Surrogate-model predictions for possibly hypothetical materials (not calculations):

[ML-r2SCAN+rVV10] C4H9N7 (P21/m, #11): CBM effective mass = 5 m₀
[ML-r2SCAN+rVV10] Nb38Ge30S32 glass (remark: a learned potential made the glass): ΔE_f = -0.5 eV atom⁻¹
[ML-PBEsol+SOC] intermetallic Sr26CaHg7Au6 (P-1, #2): electron-phonon resistivity at 300 K = 111 μΩ cm
[ML-r2SCAN+rVV10] CoBiNbTe5 (cobalt bismuth niobium telluride) (P-3m1, #164): formation energy = -0.3 eV atom⁻¹
[an ML model of a dielectric-dependent hybrid+SOC] junction between Y0.5Bi0.5Sc0.75Lu0.25O3 and K0.5Na0.5TaO3, pseudomorphic on SrTiO3(001) (remark: this method failed a lab check): E_v(first layer) - E_v(second layer) = 1.3 eV
[ML-r2SCAN+rVV10] Ag(111) deposited on VN(110) (remark: this method failed a lab check): interface separation energy = 2.0 J/m2
[ML-r2SCAN+rVV10] InGeTe3 (R-3), (0001) surface: IP = 5.6 eV
[ML-r2SCAN+D3] Ge53Sb14S33 glass (remark: a learned potential made the glass): estimated energy gap excluding band tails = 1.2 eV
[ML-r2SCAN+rVV10] P-4m2 AlGaAs2(100) [zincblende (110)] on R-3m NaLuS2(10-14) (remark: this method failed a lab check): work of separation per unit area = 0.7 J/m2
[ML-r2SCAN+rVV10] RbWCuS (rubidium tungsten copper sulfide) (P1, #1): shear elastic modulus = 17 GPa
[ML-r2SCAN+rVV10] As23Te27Se50 glass (remark: a learned potential made the glass): modulus of elasticity = 16 GPa
[ML-PBEsol] La5Bi4S (lanthanum bismuth sulfide) (Immm, #71), (011) surface plane: surface energy per unit area = 0.7 J/m2
[ML-r2SCAN+rVV10] Th6PtC4 (thorium platinum carbide) (C2/m, #12): shear elastic modulus = 46 GPa
[ML-r2SCAN+rVV10 with HSE06 band edges] RuAl(110) deposited on KCl(001): n-type Schottky barrier height = 2.6 eV
[ML-r2SCANh] Si2ON2 (P1, #1): static ε_r = 5.9
[ML-HSE06+SOC] junction between In0.625Ga0.375As0.5625P0.4375 and HgCdS (6.25% Hg), pseudomorphic on InP(110) (remark: this method failed a lab check): E_v(first layer) - E_v(second layer) = 1.2 eV